monoclinic LiMn$_2$F$_6$ in Pc, monoclinic by ML-r²SCAN+U shifted to the HSE06 gap -> long-wavelength birefringence 0.144
Ni3Cu in Pm-3m by ML-DFT-r2SCAN -> interband contribution to ε$_2$ at 3 eV 9.7